Surrogate-model predictions

ML-r²SCAN+rVV10 predicts that R-3m PdCoO2(0001) covered by Pnma NiSi(111) has a W_sep of 5.3 J/m^2.

ML-r²SCAN+rVV10 gives a film of Rh(001) on B-type pentoxide-structured Ta2O5(110) (remark: this method failed a lab check: a work of adhesion's change between two substrates) a W_sep of 1.5 J/m^2.

ML-r²SCAN+rVV10 gives F-43m ZnTe(100) covered by P63/mmc Ti(0001) (remark: this method failed a lab check: work of separation) a W_sep of 2.2 J/m^2.

ML-r²SCAN+rVV10 gives C2/c SrGa4O7(100) covered by P63/mmc Ru(10-11) (remark: this method failed a lab check: work of separation) a W_sep of 2.5 J/m^2.

ML-r²SCAN+rVV10 predicts that P-43m Cu3VS4(110) covered by P2/c Lu2WO6(001) has a W_sep of 1.2 J/m^2.

ML-r²SCAN+rVV10 gives Fm-3m Co(110) covered by Fm-3m Rh(111) a W_sep of 4.3 J/m^2.

ML-r²SCAN+rVV10 gives P6/mmm TaB2(10-12) covered by Fm-3m ThGe(100) a W_sep of 3.2 J/m^2.

ML-r²SCAN+rVV10 gives R-3c Ni3C(10-14) on Fm-3m NaI(100) (remark: this method failed a lab check: work of separation) a W_sep of 0.9 J/m^2.

ML-r²SCAN+rVV10 predicts that R-3m Sb(0001) covered by I4/mmm NbGa3(001) has a W_sep of 1.2 J/m^2.

ML-r²SCAN+rVV10 predicts that Pm-3m TbMg(110) covered by Fm-3m Co(111) has a W_sep of 3.1 J/m^2.

ML-r²SCAN+rVV10 predicts that TiN(001) on TiSi2(010) (C54 structure) (remark: this method has passed no lab check, and failed one on pairs that react) has a W_sep of 1.6 J/m^2.

ML-r²SCAN+rVV10 gives Fm-3m PtSn2(111) on R32 Ni3S2(21-31) a W_sep of 0.9 J/m^2.

ML-r²SCAN+rVV10 predicts that Fm-3m Rb2Se(111) covered by P63/mmc Ti3AlC2(0001) (remark: this method failed a lab check: work of separation) has a W_sep of 0.6 J/m^2.

ML-r²SCAN+rVV10 predicts that F-43m GaSb(100) covered by P-6m2 MoC(10-10) (remark: this method failed a lab check: work of separation) has a W_sep of 1.8 J/m^2.

ML-r²SCAN+rVV10 gives R-3m B13C2(01-12) covered by P63/mmc Pt2B(10-10) a W_sep of 3.7 J/m^2.

ML-r²SCAN+rVV10 predicts that a film of Re(0001) on scheelite-structured LiYF4(101) (remark: this method failed a lab check: a work of adhesion's change between two substrates) has a W_sep of 0.5 J/m^2.

ML-r²SCAN+rVV10 predicts that I-42d CdSnP2(110) covered by P63/mmc Re(10-10) (remark: this method failed a lab check: work of separation) has a W_sep of 2.9 J/m^2.

ML-r²SCAN+rVV10 gives P213 RuSi(110) covered by P21/c As2S3(010) a W_sep of 1.2 J/m^2.

ML-r²SCAN+rVV10 predicts that a film of CuPd(110) on Mo-terminated cubic perovskite-structured SrMoO3(001) (remark: this method has passed no lab check, and failed one on pairs that react) has a W_sep of 2 J/m^2.

ML-r²SCAN+rVV10 predicts that P4/mbm V3B2(110) covered by Pm-3m Ni3Si(110) has a W_sep of 5.9 J/m^2.

ML-r²SCAN+rVV10 gives Cmcm NiB(110) on I41/amd Mo2N(100) a W_sep of 3.3 J/m^2.

ML-r²SCAN+rVV10 predicts that I4/mcm Co2B(110) covered by Fm-3m Pb(111) has a W_sep of 3 J/m^2.

ML-r²SCAN+rVV10 gives Immm Sr2PdO3(001) covered by Fm-3m Rb2PbCl6(111) a W_sep of 0.7 J/m^2.

ML-r²SCAN+rVV10 predicts that Pnnm InS(100) covered by I-4 Zr3Te(110) (remark: this method failed a lab check: work of separation) has a W_sep of 3.4 J/m^2.